Rough figures, taken from calculations and perturbed at random

Compound  Case  Method  Remark  Binding energy Eb (> 0 is attractive) for S(O)′ + V(O)′ ⇌ (S(O)-V(O))′′ [eV]
monoclinic hafnia  S(O)–V(O) pair  approximate hybrid DFT (HSE06)  a level of S_O–v_O may be missing  0.49